crystal & theory & remark & work of separation [J/m²] \\
\hline
Mo-terminated A15-structured Mo$_{3}$Si (001)–Pd (111) interface & ML-r²SCAN+rVV10 & this method failed a lab check & 4.4 \\
rutile-structured SnO$_{2}$ (101)–Pd (001) interface & ML-r²SCAN+rVV10 & this method failed a lab check & 1.9 \\
rock salt-structured TiC (001)–Pd (001) interface & ML-r²SCAN+rVV10 & this method failed a lab check & 3.3 \\
Co(0001) on Ta-ended Ta2N(10−11) (ε-Fe2N structure) & ML-r²SCAN+rVV10 & this method failed a lab check & 4.7 \\
Si-terminated W5Si3-structured Mo$_{5}$Si$_{3}$ (110)–Ir (111) interface & ML-r²SCAN+rVV10 & this method failed a lab check & 4.3 \\
zinc blende-structured BP (110)–Bi (0001) interface & ML-r²SCAN+rVV10 & this method failed a lab check & 0.6 \\
Al$_{2}$O$_{3}$ (0001) (corundum type)–Pd (001) interface & ML-r²SCAN+rVV10 & this method failed a lab check & 1.4 \\
Li(110) on Al-ended AlB2(0001) (aluminium diboride structure) & ML-r²SCAN+rVV10 & this method failed a lab check & 2.2 \\
Ga$_{2}$O$_{3}$ (010) (β-gallia type)–RuAl (110) interface & ML-r²SCAN+rVV10 & this method failed a lab check & 2.4 \\
ruthenium diboride-structured RuB$_{2}$ (210)–K (110) interface & ML-r²SCAN+rVV10 & this method failed a lab check & 1.5 \\
rhombohedral perovskite-structured LaAlO$_{3}$ (11$\bar{2}$0)–Re (0001) interface & ML-r²SCAN+rVV10 & this method failed a lab check & 1.5 \\
calcite-structured MgCO$_{3}$ (10$\bar{1}$4)–Co (0001) interface & ML-r²SCAN+rVV10 & this method failed a lab check & 0.6 \\
Al-terminated γ-LiAlO2-structured LiAlO$_{2}$ (101)–Fe (110) interface & ML-r²SCAN+rVV10 & this method failed a lab check & 1.9 \\
rock salt-structured ScN (001)–Pt$_{3}$Sn (111) interface & ML-r²SCAN+rVV10 & this method failed a lab check & 1.8 \\
C-terminated tungsten carbide-structured WC (0001)–Cu$_{3}$Au (111) interface & ML-r²SCAN+rVV10 & this method failed a lab check & 3.8 \\
rock salt-structured NaF (110)–Pb (111) interface & ML-r²SCAN+rVV10 & this method failed a lab check & 0.3 \\
TaN-terminated ε-Fe2N-structured Ta$_{2}$N (11$\bar{2}$1)–Ni (001) interface & ML-r²SCAN+rVV10 & this method failed a lab check & 4.6 \\
ilmenite-structured MgTiO$_{3}$ (10$\bar{1}$4)–RuAl (110) interface & ML-r²SCAN+rVV10 & this method failed a lab check & 1.3 \\
sinoite-structured Si$_{2}$N$_{2}$O (010)–Ru (0001) interface & ML-r²SCAN+rVV10 & this method failed a lab check & 2.5 \\
scheelite-structured BaWO$_{4}$ (001)–Sb (0001) interface & ML-r²SCAN+rVV10 & this method failed a lab check & 0.3 \\
Ni(111) on IrO2(100) (rutile structure) & ML-r²SCAN+rVV10 & this method failed a lab check & 3.1 \\
Fe(110) on YB6(111) (calcium hexaboride structure) & ML-r²SCAN+rVV10 & this method failed a lab check & 3.1 \\
Mg-terminated aluminium diboride-structured MgB$_{2}$ (0001)–Ag (001) interface & ML-r²SCAN+rVV10 & this method failed a lab check & 2.2 \\
CoAl(110) on ReB2(10−10) (rhenium diboride structure) & ML-r²SCAN+rVV10 & this method failed a lab check & 4.5 \\